Al4SnS7 [Pc], (10-3) surface, from the bulk band edges by ML-r2SCAN+rVV10 -> IP 6.57 eV
(001) triclinic P7H14Ag2Au4S2 surface [P-1], from the bulk band edges by ML-r2SCAN+rVV10 -> IP 5.05 eV
(110) triclinic HSiF6 surface [P-1], from the bulk band edges by ML-HSE06 -> IP 12.06 eV
(111) cubic NiNa6Cl8 surface [Fm-3m], from the bulk band edges by ML-r2SCAN+U+rVV10 -> IP 6.94 eV
Ca2HgBi2Te4Pb2 [Fm-3m], (331) surface, from the bulk band edges by ML-HSE06 -> IP 4.44 eV
(110) tetragonal Al3Ca2Li11Cs6F30 surface [P4], from the bulk band edges by ML-HSE06 -> IP 8.40 eV
Ca2MgAl6O12 [R-3], (01-12) surface, from the bulk band edges by ML-HSE06 -> IP 7.12 eV
(011) monoclinic W2ScAuO8 surface [P2/c], from the bulk band edges by ML-HSE06 -> IP 7.14 eV
TeSeO4 [P42/m], (121) surface, from the bulk band edges by ML-HSE06 -> IP 7.81 eV
La3NO3 [Pnma], (100) surface, from the bulk band edges by ML-r²SCAN -> IP 3.34 eV
(001) tetragonal GaAgMg2Se4 surface [I-42m], from the bulk band edges by ML-r2SCAN+rVV10 -> IP 7.05 eV
MgSrTiSe4 [P21/m], (10-1) surface, from the bulk band edges by ML-r2SCAN+rVV10 -> IP 5.18 eV
(01-11) trigonal Mg5CaAs4 surface [P-3m1], from the bulk band edges by ML-HSE06 -> IP 4.02 eV
Li2AgGe5As6 [I-43m], (110) surface, from the bulk band edges by ML-HSE06 -> IP 4.98 eV
(010) monoclinic NiLaNaTeO6 surface [P2_1/m], from the bulk band edges by ML-HSE06 -> IP 7.30 eV
(02-21) rhombohedral Ca3As2Se6 surface [R-3m], from the bulk band edges by ML-r2SCAN+rVV10 -> IP 4.79 eV
(110) tetragonal Hg2CdCaO4 surface [I-42m], from the bulk band edges by ML-r²SCAN -> IP 5.49 eV
(11-1) monoclinic Cd5Mg9S2O12 surface [P2/c], from the bulk band edges by ML-HSE06 -> IP 5.17 eV
Sr6Te3SeS2 [C2/m], (010) surface, from the bulk band edges by ML-r2SCAN+rVV10 -> IP 4.48 eV
(10-10) hexagonal CaLiAs surface [P-62m], from the bulk band edges by ML-HSE06 -> IP 3.01 eV
(42-1) monoclinic Hf2O9As2 surface [C2/m], from the bulk band edges by ML-HSE06 -> IP 8.87 eV
(301) orthorhombic In2MgS4 surface [Pnma], from the bulk band edges by ML-r²SCAN -> IP 7.05 eV
(010) monoclinic TaMnYCaO6 surface [Pc], from the bulk band edges by ML-HSE06 -> IP 5.95 eV
(11-1) monoclinic NbO2 surface [P2_1/c], from the bulk band edges by ML-HSE06 -> IP 4.73 eV
(10-17) rhombohedral Mo6Mg6Ba8P3S17 surface [R-3m], from the bulk band edges by ML-HSE06 -> IP 3.76 eV
(10-12) trigonal GaHgIO6 surface [P-31c], from the bulk band edges by ML-HSE06 -> IP 8.61 eV
(001) monoclinic PaRbAt6 surface [C2/m], from the bulk band edges by ML-r²SCAN -> IP 5.76 eV
PbCrO4 [I41/a], (100) surface, from the bulk band edges by ML-HSE06 -> IP 7.77 eV
(001) monoclinic RbB3O5 surface [C2], from the bulk band edges by ML-HSE06 -> IP 6.13 eV
(10-11) rhombohedral RhCo3Cu4O8 surface [R-3m], from the bulk band edges by ML-r2SCAN+U -> IP 4.96 eV
LuScO3 [P63cm], (21-31) surface, from the bulk band edges by ML-r²SCAN -> IP 5.81 eV
(10-10) hexagonal YI3 surface [P6_3/m], from the bulk band edges by ML-HSE06 -> IP 6.87 eV